Learned estimates of DFT results for possibly hypothetical materials (not calculations):

Compound & Functional & Remark & Valence band offset of the film with respect to the substrate [eV] \\
\hline
antiperovskite K3AuO(110) with a cubic BaSe(100) overlayer & ML-r2SCAN+rVV10 with HSE06 band edges & - & -0.52 \\
tetragonal CuInS2(110) with a cubic NaCl(100) overlayer & ML-r2SCAN+rVV10 with HSE06 band edges & - & -3.02 \\
cubic SrF2(111) with a rhombohedral Ba3Nb2O8(0001) overlayer & ML-r2SCAN+rVV10 with HSE06 band edges & - & 2.85 \\
rhombohedral KDyS2(0001) with a trigonal BaMg2Sb2(0001) overlayer & ML-r2SCAN+rVV10 with HSE06 band edges & 4f levels left out & -0.59 \\
orthorhombic AlGaN2(100) [wurtzite (11-20)] with a rhombohedral LaCuO2(01-12) overlayer & ML-r2SCAN+rVV10 with HSE06 band edges & - & -0.03 \\
P63/mmc BaAgSb(0001) on I-4 Cu2ZnGeTe4(100) & ML-r2SCAN+rVV10 with HSE06 band edges & - & 0.46 \\
chalcopyrite MgGeAs2(110) with a cubic SrSe(100) overlayer & ML-r2SCAN+rVV10 with HSE06 band edges & - & -0.75 \\
tetragonal SnO2(100) with a tetragonal Ba4Sb2O(001) overlayer, fit 2 & ML-r2SCAN+rVV10 with HSE06 band edges & - & 3.49 \\